Machine-learning estimates, not calculations

Formula; Case; Theory; Migration barrier [eV]
4H-silicon carbide; migration of the N interstitial, -2 charge state; ML-predicted r2SCAN; 2.27